A fitted model's guesses (not calculations).

With ML-DFT-r2SCAN, we obtain for Co7 Fe4 Hf4 Sc1 in Pm a shear modulus of elasticity of 71 GPa.
Calculations on Nb1 O4 Y1 in I4_1/amd with ML-r2SCAN+rVV10 yield a shear modulus of elasticity of 42.8 GPa.
With ML-DFT-r2SCAN, we obtain for Zr8Fe7Cu4Se in Immm a shear modulus of elasticity of 52 GPa.
With ML-DFT-r2SCAN, we obtain for Cu3 Rh1 Zr4 in R-3m a shear modulus of elasticity of 34.2 GPa.